Surrogate-model predictions

crystal & symmetry & case & method & remark & result \\
\hline
zincblende gallium arsenide & - & As on the Ga site paired with the Ni interstitial & ML-predicted HSE06 & shallow levels aren't counted & transition level ε(+/0) measured from the VBM 0.6 eV \\
2H-MoS2 & P63/mmc & Ag on Mo's site next to Mg on Mo's site & ML-predicted HSE06 & shallow levels aren't counted & transition level ε(−/2−) measured from the VBM 0.8 eV \\
2H-aluminum nitride & - & Fe replacing Al paired with interstitial Al & ML-HSE06 & shallow levels aren't counted & transition level ε(2+/+) measured from the VBM 3.46 eV \\
wurtzite ZnO & P63mc & interstitial Li next to interstitial Ni & ML-HSE06 & shallow levels aren't counted & transition level ε(3+/2+) measured from the VBM 0.44 eV \\
alpha-Al2O3 & R-3c & Ni on Al's site next to P on Al's site & surrogate HSE06 & shallow levels aren't counted & transition level ε(+/−) measured from the VBM 5.14 eV \\
wurtzite beryllium oxide & - & Ti replacing Be paired with interstitial O & estimated HSE06 & shallow levels aren't counted & transition level ε(2+/0) measured from the VBM 3.14 eV \\
A-type lanthana & - & H interstitial paired with the Ni interstitial & ML-HSE06 & shallow levels aren't counted & transition level ε(−/2−) measured from the VBM 5.13 eV \\
alpha-quartz SiO2 & P3221 & Cd on Si's site next to a vacancy of Si & surrogate HSE06 & shallow levels aren't counted & transition level ε(+/0) measured from the VBM 0.81 eV \\
cubic carbon (C) & No. 227 & Si at a substitutional site paired with vanadium at a substitutional site & ML-estimated HSE06 & shallow levels aren't counted & transition level ε(+/0) measured from the VBM 2.61 eV \\
monoclinic HZO (HfZrO$_4$) & No. 7 & Sc replacing Hf paired with the Cr interstitial, ordered arrangement of the alloy atoms & ML-predicted HSE06 & shallow levels aren't counted & transition level ε(+/0) measured from the VBM 3.13 eV \\
wurtzite gallium nitride & - & C replacing Ga paired with the F interstitial & ML-predicted HSE06 & shallow levels aren't counted & transition level ε(+/0) measured from the VBM 0.93 eV \\
diamond cubic Si & Fd-3m & S on Si's site next to interstitial Co & ML-HSE06 & shallow levels aren't counted & transition level ε(+/0) measured from the VBM 1.01 eV \\
HfO2 & Pca21 & Sn on Hf's site next to Ti on Hf's site & ML-estimated HSE06 & shallow levels aren't counted & transition level ε(+/0) measured from the VBM 0.53 eV \\
zircon-type hafnium silicate & - & Ga replacing Si paired with Sc replacing Si & surrogate HSE06 & shallow levels aren't counted & transition level ε(2+/+) measured from the VBM 0.14 eV \\
h-BN & P63/mmc & Al on B's site next to interstitial Cr & ML-estimated HSE06 & shallow levels aren't counted & transition level ε(+/0) measured from the VBM 2.83 eV \\
zircon-type ZrSiO$_4$ & - & F replacing O paired with S replacing O & surrogate HSE06 & shallow levels aren't counted & transition level ε(3+/+) measured from the VBM 1.3 eV \\